About these data: all values are estimated by a machine-learned model of the named method and are neither calculated nor measured. Some random noise has been added.

For the association energy for neutral pair from neutral constituents (> 0 is attractive) for Sc substituting for Ce paired with Cl substituting for O in ceria (CeO2), the ML-estimated DFT-HSE06 value is 1.8 eV.
At the ML-estimated DFT-r2SCAN level, the interfacial work of separation for rhodium(111) deposited over an amount of Si equivalent to 0.30 ML on rock salt-structured magnesium oxide (110) (remark: not checked against measurements) is 2.5 J m-2.
According to ML-estimated DFT-HSE06, the binding energy for neutral defects (energy released on pairing) for a palladium dopant on a silicon site paired with a zinc interstitial defect in zincblende SiGe (long-range-ordered alloy) equals 2.6 eV.
We consider Ge on Ga's site next to H on O's site in β-Ga2O3 (C2/m), for which the ML-estimated DFT-HSE06 binding energy (positive if they attract) (between neutral defects) is 1.3 eV.
The Eb for neutral defects (isolated defects minus complex) for the Br(N)-Cu(Ga) complex in alpha-gallium nitride, according to ML-estimated DFT-HSE06, is about 4.66 eV.
For one Pd atom in an interstitial position placed at the TiPdGe-on-silicon(001) interface (remark: an idealized interface), the interface segregation energy expected from ML-estimated DFT-r2SCAN is -1.4 eV.
Based on ML-estimated DFT-r2SCAN, the segregation energy for an interstitial Ni atom sitting between the PdSn film and the silicon(111) surface (remark: an idealized interface) is estimated at -1.5 eV.
For a system consisting of an interface between tantalum and SiGe(110) containing the C interstitial (remark: an idealized interface), the ML-estimated DFT-r2SCAN best-site segregation energy (interface minus semiconductor interior) is -2.9 eV.
With exchange and correlation described by ML-estimated r2SCAN+rVV10, the relaxed work of adhesion for rock salt-structured titanium nitride (110) coated with iridium(111), with Zr at a dose of 2.4e14 cm^-2 at the boundary (remark: this method has passed no lab check, and failed one on pairs that react) is about 3.2 J m-2.
Estimated trap binding energy (last interstitial only, all species neutral, positive if trapped) for diamond cubic Si (Fd-3m) containing interstitial Cu attached to a vacancy with one S on neighbouring lattice sites (ML-estimated DFT-HSE06): 3.8 eV.
The complex binding energy (positive if bound) for neutral defects for the nitrogen–silver complex (N_O–Agᵢ) in wurtzite zinc monoxide, according to ML-estimated DFT-HSE06, is 1.8 eV.
As for an interface holding 4.5 atoms/nm² of H between nickel monoaluminide (110) and Si-terminated 312 MAX-structured titanium silicon carbide (0001) (remark: this method has passed no lab check, and failed one on pairs that react), the impurity-modified work of separation with ML-estimated r2SCAN+rVV10 comes out at 2.13 J m-2.
Checked the ML-estimated DFT-r2SCAN segregation energy (minimum dopant energy over interface sites minus its energy within the semiconductor) for As substituting for Ge at the interface of germanium(001) with an overlayer of alpha-FeSi2 (remark: an idealized interface) and got about -2.1 eV.
